- WTe4 (P4/mcc): ML-r2SCAN+rVV10 energy of the lowest-lying plasmon 14.1 eV
- Ag2Mg2WO6 (C2/m): ML-r²SCAN refractive index n 2.06